ML estimates for real and hypothetical materials

a-(Na2O)0.439(HfO2)0.561 / ML-r²SCAN (remark: a learned potential made the glass) / low-frequency dielectric constant 12.2
a-Ge30Te9Se44S17 (at.%) / ML-r²SCAN (remark: a learned potential made the glass) / low-frequency dielectric constant 8.5
a-(La2O3)0.322(HfO2)0.601(Al2O3)0.077 / ML-r²SCAN (remark: a learned potential made the glass) / low-frequency dielectric constant 21.0
a-(TiO2)0.739(Al2O3)0.136(SnO2)0.125 / ML-r²SCAN (remark: a learned potential made the glass) / low-frequency dielectric constant 21.5